amorphous Sb43In57 / ML-r2SCAN+rVV10 (remark: a learned potential made the glass) / energy of formation from the elements: 0.00 eV/atom
Ti49N51 glass (ρ = 2.151 g/cm³) / ML-r2SCAN+rVV10 (remark: a learned potential made the glass) / energy of formation from the elements: -1.67 eV/atom
B0.41Al0.36Y0.23O0.6N0.6 glass / ML-r2SCAN+rVV10 (remark: a learned potential made the glass) / energy of formation from the elements: -2.18 eV/atom
non-crystalline Sc80Si10Ni10 / ML-r2SCAN (remark: a learned potential made the glass) / energy of formation from the elements: -0.20 eV/atom
Sb24Ag6Se46Te24 glass / ML-r2SCAN+rVV10 (remark: a learned potential made the glass) / energy of formation from the elements: -0.05 eV/atom
27.4Ta2O5–52.2TiO2–20.4HfO2 glass (mol%) / ML-r2SCAN+rVV10 (remark: a learned potential made the glass) / energy of formation from the elements: -3.23 eV/atom
C80Ti12Co8 glass (ρ = 3.260 g/cm³) / ML-r2SCAN+rVV10 (remark: a learned potential made the glass) / energy of formation from the elements: 0.49 eV/atom
La0.5Ba0.5O0.909N0.227 glass / ML-r2SCAN+rVV10 (remark: a learned potential made the glass) / energy of formation from the elements: -2.72 eV/atom
46GeO2–42SnO2–12WO3 glass (mol%) / ML-r2SCAN+rVV10 (remark: a learned potential made the glass) / energy of formation from the elements: -1.74 eV/atom
amorphous Mo70Bi30 oxide / ML-r2SCAN+rVV10 (remark: a learned potential made the glass) / energy of formation from the elements: -2.11 eV/atom
non-crystalline Co76Al14P10 / ML-r2SCAN (remark: a learned potential made the glass) / energy of formation from the elements: -0.11 eV/atom
Al0.55Sc0.27Si0.15Hf0.03O0.606N0.656 glass / ML-r2SCAN+rVV10 (remark: a learned potential made the glass) / energy of formation from the elements: -2.32 eV/atom
amorphous Fe43Si29Ba14P14 oxide / ML-r2SCAN+rVV10 (remark: a learned potential made the glass) / energy of formation from the elements: -2.68 eV/atom
non-crystalline Fe85Ti10Nb5 / ML-r2SCAN (remark: a learned potential made the glass) / energy of formation from the elements: 0.09 eV/atom
C40B39Ti21 glass (ρ = 3.587 g/cm³) / ML-r2SCAN+rVV10 (remark: a learned potential made the glass) / energy of formation from the elements: 0.22 eV/atom
73TiO2–27SiO2 glass (mol%) / ML-r2SCAN+rVV10 (remark: a learned potential made the glass) / energy of formation from the elements: -3.18 eV/atom
Si49La51 glass / ML-r2SCAN (remark: a learned potential made the glass) / energy of formation from the elements: -0.59 eV/atom
81SnO2–19GeO2 glass (mol%) / ML-r2SCAN+rVV10 (remark: a learned potential made the glass) / energy of formation from the elements: -1.71 eV/atom
amorphous Ge36S39Te25 / ML-r2SCAN+rVV10 (remark: a learned potential made the glass) / energy of formation from the elements: -0.13 eV/atom
Ge32Te51Se17 glass / ML-r2SCAN+rVV10 (remark: a learned potential made the glass) / energy of formation from the elements: 0.00 eV/atom
80.8ZrO2–15.5WO3–3.6Ta2O5 glass (mol%) / ML-r2SCAN+rVV10 (remark: a learned potential made the glass) / energy of formation from the elements: -3.35 eV/atom
B54C19H27 glass (ρ = 1.436 g/cm³) / ML-r2SCAN+rVV10 (remark: a learned potential made the glass) / energy of formation from the elements: 0.19 eV/atom
36ZnO–28GeO2–21SiO2–15MgO glass (mol%) / ML-r2SCAN+rVV10 (remark: a learned potential made the glass) / energy of formation from the elements: -2.16 eV/atom
B17Ge6Te51S26 glass / ML-r2SCAN+rVV10 (remark: a learned potential made the glass) / energy of formation from the elements: -0.17 eV/atom
amorphous B52Si45Y3 oxynitride with 22% N / ML-r2SCAN+rVV10 (remark: a learned potential made the glass) / energy of formation from the elements: -2.32 eV/atom
non-crystalline Ca66Zr11Zn23 / ML-r2SCAN (remark: a learned potential made the glass) / energy of formation from the elements: 0.05 eV/atom
non-crystalline Ca62Zr38 / ML-r2SCAN (remark: a learned potential made the glass) / energy of formation from the elements: 0.21 eV/atom
Ta91O9 glass (ρ = 2.385 g/cm³) / ML-r2SCAN+rVV10 (remark: a learned potential made the glass) / energy of formation from the elements: 0.02 eV/atom
Si0.57Al0.43O1.066N0.479 glass / ML-r2SCAN+rVV10 (remark: a learned potential made the glass) / energy of formation from the elements: -2.39 eV/atom
Ge10Ag10Te63H17 glass / ML-r2SCAN+rVV10 (remark: a learned potential made the glass) / energy of formation from the elements: 0.04 eV/atom
H28Si48B19C5 glass (ρ = 2.195 g/cm³) / ML-r2SCAN+rVV10 (remark: a learned potential made the glass) / energy of formation from the elements: 0.20 eV/atom
75HfO2–11.2P2O5–10Al2O3–3.8Bi2O3 glass (mol%) / ML-r2SCAN+rVV10 (remark: a learned potential made the glass) / energy of formation from the elements: -3.29 eV/atom